formula & space group & functional & estimated E$_g$ [eV] \\
\hline
KGd2SbO6 & P2/c & ML-r²SCAN+rVV10 & 3.71 \\
LuSb6Ta7O22 & R-3m & ML-GGA-PBEsol & 0.00 \\